Surrogate-model predictions

ML-r2SCAN+rVV10 gives the Im-3m Ta(110)/Fd-3m ZnAl2O4(110) interface (remark: this method failed a lab check: work of separation) a W_sep of 2.3 J m-2.
ML-r2SCAN+rVV10 gives the P6_3/mmc MnAs(10-10)/Fm-3m DyH2(111) interface a W_sep of 1.53 J m-2.
ML-r2SCAN+rVV10 gives P4/mmm NbRu(101) on Pm-3m TiRu(111) a W_sep of 4.58 J m-2.
ML-r2SCAN+rVV10 predicts that the Fm-3m YH2(110)/P4/nmm ZrSiSe(001) interface has a W_sep of 1.31 J m-2.
ML-r2SCAN+rVV10 gives Hf(0001) in contact with rutile-type RuO2(101) (remark: this method has passed no lab check, and failed one on pairs that react) a W_sep of 5.88 J m-2.
ML-r2SCAN+rVV10 gives the R-3m RbLuSe2(0001)/R-3m KNdS2(0001) interface a W_sep of 1.18 J m-2.
ML-r2SCAN+rVV10 gives the P6/mmm ThNi2(10-11)/Immm Sr2PdO3(001) interface (remark: this method failed a lab check: work of separation) a W_sep of 1.44 J m-2.
ML-r2SCAN+rVV10 predicts that the Imma BaAg2(011)/Fm-3m NaBr(110) interface (remark: this method failed a lab check: work of separation) has a W_sep of 0.62 J m-2.
ML-r2SCAN+rVV10 predicts that Fm-3m Pt(100) on P4/mmm K2PtCl4(100) (remark: this method failed a lab check: work of separation) has a W_sep of 0.33 J m-2.
ML-r2SCAN+rVV10 gives the Fm-3m TiC(100)/P6_3/mmc Ti2InN(0001) interface a W_sep of 4.17 J m-2.
ML-r2SCAN+rVV10 gives the Pm-3m NiAl(110)/I4/mmm Na4OI2(001) interface (remark: this method failed a lab check: work of separation) a W_sep of 0.34 J m-2.
ML-r2SCAN+rVV10 predicts that the P6_3/mmc Zr(0001)/Pm-3m TiRe(100) interface has a W_sep of 5.67 J m-2.
ML-r2SCAN+rVV10 gives the Fd-3m Bi2Ru2O7(111)/Pnnm Pd2B(110) interface a W_sep of 1.29 J m-2.
ML-r2SCAN+rVV10 gives the I4_1/amd Zr9S2(001)/P4/mmm TiAl(001) interface a W_sep of 3.89 J m-2.
ML-r2SCAN+rVV10 gives the Im-3m W(100)/Pnma Cr3C(010) interface a W_sep of 6.52 J m-2.
ML-r2SCAN+rVV10 gives the Cmcm ZrSi2(010)/R-3m PdCoO2(01-15) interface a W_sep of 4.39 J m-2.
ML-r2SCAN+rVV10 predicts that the Fm-3m Cu(111)/Pm-3m LiTl(100) interface has a W_sep of 1.89 J m-2.
ML-r2SCAN+rVV10 gives the P6_3/mmc Ti2GaN(0001)/P6_3/mmc TiSe(10-10) interface a W_sep of 2.82 J m-2.
ML-r2SCAN+rVV10 predicts that the C2/m Ni3Sn4(001)/P2_13 CoSi(100) interface has a W_sep of 2.42 J m-2.
ML-r2SCAN+rVV10 predicts that the Fm-3m ZrN(100)/Ia-3 Ho2O3(100) interface (remark: this method failed a lab check: work of separation) has a W_sep of 1.48 J m-2.
ML-r2SCAN+rVV10 predicts that the Pnma ThSe2(101)/F-43m CdSe(110) interface has a W_sep of 0.53 J m-2.
ML-r2SCAN+rVV10 gives the Fm-3m BaS(100)/P-3m1 SrZn2P2(10-11) interface a W_sep of 0.47 J m-2.
ML-r2SCAN+rVV10 gives the Pm-3m YZn(110)/Fm-3m Ac(111) interface a W_sep of 1.75 J m-2.
ML-r2SCAN+rVV10 predicts that the Fm-3m VH2(110)/I4/mmm Rb2HgO2(001) interface (remark: this method failed a lab check: work of separation) has a W_sep of 0.26 J m-2.
ML-r2SCAN+rVV10 gives the P6_3/mmc Hf(10-10)/Pnma YAlO3(100) interface (remark: this method failed a lab check: work of separation) a W_sep of 2.52 J m-2.
ML-r2SCAN+rVV10 predicts that the Pm-3m ThRh3(111)/P-3m1 BaMg2Bi2(0001) interface (remark: this method failed a lab check: work of separation) has a W_sep of 1.95 J m-2.
ML-r2SCAN+rVV10 predicts that Pm-3m HfIr3(100) on P-6m2 TaN(10-11) has a W_sep of 5.45 J m-2.
ML-r2SCAN+rVV10 gives the Im-3m Na(110)/Fm-3m Co(110) interface a W_sep of 1.41 J m-2.
ML-r2SCAN+rVV10 predicts that Pnma HfSi(001) on C2/c Ta6S(001) has a W_sep of 3.93 J m-2.
ML-r2SCAN+rVV10 gives the Cmcm SrSn(010)/Pnma SrCaGe(100) interface (remark: this method failed a lab check: work of separation) a W_sep of 0.88 J m-2.
ML-r2SCAN+rVV10 gives the Pm-3m ScRh3(110)/Pm-3m MgAg(100) interface a W_sep of 3.25 J m-2.
ML-r2SCAN+rVV10 predicts that P-62m TaN(10-10) on P21 HfZrO4(102) [ferroelectric hafnia (210)] (remark: this method failed a lab check: work of separation) has a W_sep of 3.04 J m-2.